Approximate values: calculated results with some random noise added.

If approximate r2SCAN (Ansatz, on a learned potential's structure, mesh ang: 32) is used for a (10-11) grain boundary in Ru with its roomy atom taken out, the resulting E_seg per defect is about -0.08 eV.
Result for the Ru (10-11) GB with V_Ru (tight site, 2× cell), approximate r2SCAN (Ansatz, relaxing) level, E_seg per defect: about -1.29 eV.
Checked the approximate LDA (Quantum ESPRESSO, on a learned potential's structure, mesh ang: 32) E_seg per defect for a Σ3(112) molybdenum grain boundary modeled in a 3-fold supercell with an interstitial oxygen impurity at site 2 and got about -1.5 eV.
Q: What is the approximate LDA (Quantum ESPRESSO, on a learned potential's structure) E_seg per defect for a Σ9(221) grain boundary in Rh with Cl at interstitial site 1 and Si at interstitial site 2? A: -1.40 eV.
The entry for a Σ7(123) grain boundary in Ir, second form, with Si in hole 3 records the approximate r²SCAN E_seg per defect as -1.89 eV.
The E_seg per defect obtained with approximate r²SCAN for the Mo Σ7(123) GB with interstitial O at site 1 is about -2.33 eV.
Approximate r2SCAN (Ansatz, on a learned potential's structure, mesh ang: 32) puts the E_seg per defect for a Σ3(111) grain boundary in Mo with N for its roomy atom, in a 2-fold cell at -1.63 eV.
With the approximate r2SCAN (Ansatz, on a learned potential's structure, coarse mesh) functional, the E_seg per defect for W Σ3(111) GB + H (interstitial, site 1) works out to about -0.77 eV.
The approximate r²SCAN E_seg per defect for Rh Σ3(111) GB + Cl (interstitial, site 1) is -2.34 eV.
For the vacancy-containing Σ3(111) Mo grain boundary (small-volume atomic site vacant), the E_seg per defect expected from approximate HSE06 (Ansatz, on a learned potential's structure, mesh ang: 23) is about -3.79 eV.
Our approximate r2SCAN (VASP, on a learned potential's structure, cutoff ev: 450, mesh ang: 32, semicore: True) estimate of the E_seg per defect for a Σ3(112) grain boundary in W with Si for its roomy atom is -0.2 eV.
For reference, the approximate r²SCAN E_seg per defect for a (10-11) grain boundary in ruthenium doped interstitially with phosphorus at position 2 is -0.02 eV.
In the approximate r²SCAN description of a (10-15) grain boundary in Ru with C in hole 1, the E_seg per defect is -1.33 eV.
The entry for a Σ19(331) grain boundary in Cu with S in hole 1 and S in hole 2, in a 2-fold cell records the approximate LDA (Quantum ESPRESSO, on a learned potential's structure) E_seg per defect as about -0.76 eV.
